Machine-learning estimates, not calculations

* Si in Fd-3m, interstitially diffusing Sb in the +3 charge state, diamond-cubic: ML-predicted r2SCAN hopping barrier for long-range diffusion 1.53 eV
* GeO2, Mo atom at an interstitial site carrying total charge 0, rutile: estimated r2SCAN diffusion barrier 1.52 eV
* Sc2O3, Mn on interstitial sites, q = +2, bixbyite: surrogate HSE06 activation energy for migration 0.99 eV
* HfO2 in P21/c, vacancy-assisted Se on O sites (with V_O) carrying total charge +2, monoclinic: ML-HSE06 diffusion barrier 2.63 eV
* zinc-blende CdTe, Cu(i), q = +2: ML-HSE06 migration barrier 0.51 eV
* 4H-SiC, C-site S with an adjacent C vacancy in charge state +2: ML-estimated HSE06 diffusion barrier 4.57 eV
* ZrO2 in P42/nmc, Ag migration by the interstitial mechanism, tetragonal, charge +1: ML-estimated HSE06 hopping barrier for long-range diffusion 1.53 eV
* GaAs in F-43m, interstitial W diffusion, zinc-blende, charge +3: surrogate r2SCAN diffusion barrier 1.63 eV
* wurtzite BeO, As interstitial in charge state +3: surrogate r2SCAN migration barrier 1.93 eV
* orthorhombic YF3, Hf_int [0]: surrogate r2SCAN kinetic barrier to long-range diffusion 1.08 eV
* WSe2 in P63/mmc, interstitial Br in the +1 charge state, bulk 2H: ML-predicted r2SCAN energy barrier for diffusion (excluding formation) 0.9 eV
* LiTaO3 in R3c, rhombohedral, migration of the vanadium interstitial, rhombohedral, q = +5: ML-HSE06 hybrid DFT migration barrier 3.05 eV
* GaN, interstitial Sn atoms in the 0 charge state, wurtzite: ML-HSE06 long-range migration barrier 1.47 eV
* fluorite CaF2, In_i^+1: estimated r2SCAN migration barrier 1.19 eV
* orthorhombic Si2N2O, P_i, q = +3: ML-predicted HSE06 migration barrier 1.38 eV
* ZnS, Sc_Zn bound to a nearest-neighbour Zn vacancy, q = -1, zinc-blende: ML-estimated r2SCAN migration barrier 1.44 eV